Rough figures, taken from calculations and perturbed at random.

Density functional theory with approximate HSE06 puts the association energy (neutral defects, isolated defects minus complex) for a complex of a carbon-for-silicon substitution and a phosphorus-for-silicon substitution in beta-Si$_{3}$N$_{4}$ at 2.1 eV.
In approximate HSE06, the association energy (neutral defects, isolated defects minus complex) associated with a complex of a fluorine-for-oxygen substitution and a vacant oxygen site in tetragonal HfSiO$_{4}$ (No. 141) is about 1.00 eV.
[approximate HSE06] The association energy (neutral defects, isolated defects minus complex) for a complex of a nitrogen-for-oxygen substitution and a niobium-for-hafnium substitution in monoclinic HfO$_{2}$ (No. 14) is 2.94 eV.
The association energy (neutral defects, isolated defects minus complex) obtained with approximate HSE06 for a complex of a gallium-for-zinc substitution and a sodium-for-zinc substitution in B4 ZnO (remark: a level of Na_Zn may be missing) is 3.2 eV.
Checked the approximate HSE06 association energy (neutral defects, isolated defects minus complex) for a complex of an aluminum-for-silicon substitution and a phosphorus-for-silicon substitution in tetragonal HfSiO$_{4}$ (No. 141) and got about 6.12 eV.
Our approximate HSE06 estimate of the association energy (neutral defects, isolated defects minus complex) for a complex of a sulfur-for-oxygen substitution and a sulfur-for-oxygen substitution in wurtzite ZnO (No. 186) is -0.04 eV.
For a complex of a copper-for-gallium substitution and an oxygen-for-arsenic substitution in zinc blende GaAs, the association energy (neutral defects, isolated defects minus complex) expected from approximate HSE06 is 1.90 eV.
What does approximate HSE06 give for the association energy (neutral defects, isolated defects minus complex) of a complex of a calcium-for-gallium substitution and an indium-for-gallium substitution in hexagonal GaN? about -0.28 eV.
Within approximate HSE06, the association energy (neutral defects, isolated defects minus complex) for a complex of substitutional tin and an interstitial sodium atom in diamond cubic Si (No. 227) comes to 0.08 eV.
